Neither calculated nor measured, every value below is a machine-learned model's estimate of what the named method would find. Some random noise has been added.

Applied to HfSi(210) (FeB structure) coated with Al3Sc(111), with 13.2 atoms of Zr per square nanometre at the boundary (remark: this method has passed no lab check, and failed one on pairs that react), estimated r2SCAN+rVV10 gives the relaxed separation work (lower of the values for leaving the impurity on the film or on the substrate) as 2.91 J/m2.
If you need the work of separation for the Al3Sc(111)/Ta2C(0001) (anti-CdI2 structure) junction incorporating 2/3 ML of N (remark: not checked against measurements), estimated r2SCAN gives 2.18 J/m2.
The predicted relaxed work of separation (impurity left on the energetically preferred surface) for the Ni(001)-on-In2O3(110) (bixbyite structure) interface carrying 6.9e14 S atoms per square centimetre (remark: this method failed a lab check: a work of adhesion's change between two substrates), using estimated r2SCAN+rVV10, is 0.3 J/m².
Estimated r2SCAN puts the impurity-modified work of separation for the Ti(0001)/Ti-ended Mn5Si3-type Ti5Si3(10-11) stack with 0.88 ML of C between the layers (remark: not checked against measurements) at 3.4 J/m².
Using estimated r2SCAN+rVV10, we find that the film-substrate work of separation (including relaxation, with the impurity remaining on the surface where it is more stable) for an overlayer of Co(0001) on Li3PO4(110) (lithiophosphate structure) with 0.38 ML of S at the buried interface (remark: this method failed a lab check: a work of adhesion's change between two substrates) is 0.4 J/m².
This section concerns Ta(110) on molybdenum disilicide-type MoSi2(001) with Zr at 1/2 monolayer coverage where the two meet (remark: not checked against measurements), whose work of separation after relaxation in estimated r2SCAN is 3.0 J/m².
The estimated r2SCAN functional places the relaxed work of separation for Rh(111) on Al2O3(0001) (corundum structure) with H at an areal density of 2.6 nm^-2 between them (remark: not checked against measurements) at 0.78 J/m2.
Method: estimated r2SCAN; property: interfacial work of separation; structure: NiAl(110) bonded to rock salt-type ZrC(001) with N at 8.3 atoms per nm² in between (remark: not checked against measurements); value: 1.3 J/m².
For the relaxed work of separation for Sn(100) on Ti-ended Mn5Si3-type Ti5Si3(0001) with B at a dose of 9.8e14 cm^-2 trapped beneath the film (remark: not checked against measurements), the estimated r2SCAN value is 1.2 J/m².
For Ag(111)/NiSi2(111) (fluorite structure) with 4.0 atoms of Mg per square nanometre between film and substrate (remark: not checked against measurements), the relaxed separation work at the estimated r2SCAN level of theory is about 1.1 J/m².
For the relaxed separation work (lower of the values for leaving the impurity on the film or on the substrate) for the interface between NiAl(110) and Y-ended YB2(0001) (aluminium diboride structure) containing 5.3 F atoms per square nanometre (remark: not checked against measurements), the estimated r2SCAN value is 0.96 J/m2.
For the work of separation after relaxation of the interface between Ni(111) and tetragonal zirconia-type ZrO2(001) containing Cr at an areal density of 9.0 nm^-2 (remark: not checked against measurements), estimated r2SCAN yields 2.0 J/m2.
Result for the Cr(110)/TiSi-ended Mn5Si3-type Ti5Si3(10-11) interface after the addition of 8.2 N atoms per square nanometre (remark: not checked against measurements), estimated r2SCAN level, relaxed work of separation (cost per unit area of detaching the film, with the impurity on the more favourable face): 3.3 J/m2.
Estimated r2SCAN | Fe(110) on Pt-ended PtCoO2(0001) (delafossite structure) with 8.8 atoms/nm² of S between them (remark: not checked against measurements) | work of separation (relaxed separated slabs minus the joined interface, per unit area, with the impurity on its preferred side) | 2.45 J/m2
Our estimated r2SCAN estimate of the relaxed interfacial work of separation for the In(101)/N-ended tungsten carbide-type TaN(0001) junction incorporating 3.0e14 atoms/cm² of O (remark: not checked against measurements) is 1.78 J/m2.
According to estimated r2SCAN, the relaxed work of separation (impurity left on the energetically preferred surface) for the Pt(111)/lithium metasilicate-type Li2SiO3(100) interface after the addition of 5.0 H atoms per square nanometre (remark: not checked against measurements) equals 0.22 J/m2.
If estimated r2SCAN+rVV10 is used for Pd(111) on rock salt-type CaO(110) with 3.1 atoms/nm² of C trapped beneath the film (remark: this method failed a lab check: a work of adhesion's change between two substrates), the resulting relaxed work of separation is about 2.1 J/m².
For the relaxed work of adhesion for orthorhombic perovskite-type LaScO3(100) coated with NiAl(110), with F at an areal density of 10.9 nm^-2 at the boundary (remark: not checked against measurements), the estimated r2SCAN value is 1.5 J/m2.
